Approximate values: calculated results with some random noise added.

For NiGa on CdTe(001) (remark: this method failed a lab check: a barrier's change between two contacts on one III–V crystal; this method failed a lab check: a barrier's change between two nitrides or other such compounds on Si or Ge), the hole barrier expected from approximate r2SCAN with HSE06 band edges is about 0.26 eV.
Checked the approximate DFT-r2SCAN segregation energy (from the interior of AlAs) for the AlAs/GaAs(001) heterostructure with an interfacial As atom replaced by P (at a coverage of 1.56 × 10¹⁴ atoms cm⁻²) and got -0.01 eV.
According to approximate DFT-r2SCAN, the migration barrier (along [0 0 1]) for hydrogen diffusing interstitially in zircon-type ZrSiO4 (I41/amd, 1+ charge state) equals about 0.50 eV.
Method: approximate DFT-HSE06; property: transition level below conduction band (+4/+3); structure: the Si_Y–Ge_Y complex in cubic yttria (remark: the host may rearrange around Ge_Y–Si_Y(+4)); value: 5.1 eV.
Result for the S_O–F_O complex in alpha-quartz silicon dioxide (remark: the host may rearrange around F_O(0)), approximate DFT-HSE06 level, binding energy (positive if they attract) (between neutral defects): about 0.72 eV.
Evaluating the segregation energy from the bulk for Ga-doped a-Ti0.50(Si,Ge)0.50/Si0.5Ge0.5 contact sample 4 (dopant on Si site 1, plane 2, coordination: 3 Ge + 1 Si) with approximate HSE06 + SOC gives about -0.56 eV.
Going by approximate r2SCAN+rVV10, the work of separation for P-3m1 CaMg2Sb2(0001)/F-43m AlP(110) should be 0.5 J/m².
Question: For Ag_Si in diamond cubic silicon (remark: at or just beyond a band edge in HSE06), what is the transition level below conduction band (+2/+1) in approximate DFT-HSE06? Answer: about 1.32 eV.
The approximate DFT-HSE06 functional places the metastable transition level below conduction band (+5/+4) for the N_O–Al_Zr complex in baddeleyite (zirconium dioxide) (remark: Al_Zr–N_O(+4) has rearranged away from the named sites) at about 4.7 eV.
The approximate r2SCAN+rVV10 work of separation for P42/mnm V8N(100)/P4/nmm NdOCl(001) (remark: this method failed a lab check: work of separation) is about 0.7 J/m².
The table lists the approximate r2SCAN+rVV10 with HSE06 band edges conduction offset (film less substrate) for the Pca21 HfO2(100)/Cmcm MgTi2O5(110) heterojunction as 1.5 eV.
Result for a Hg0.0625Mg0.9375S/Zn0.4375Cd0.5625S0.375Se0.625 heterostructure, coherently strained to (001)-oriented ZnSe, approximate HSE06 + SOC level, electron barrier from the first layer into the second: about -1.07 eV.
This section concerns the O_C–Mg_Si complex in 4H-silicon carbide, whose binding energy (positive if they attract) (between neutral defects) in approximate DFT-HSE06 is 6.39 eV.
Based on approximate DFT-r2SCAN, the free energy of segregation to grain boundaries for Sc solute in Ag at 550 K is estimated at -0.36 eV.
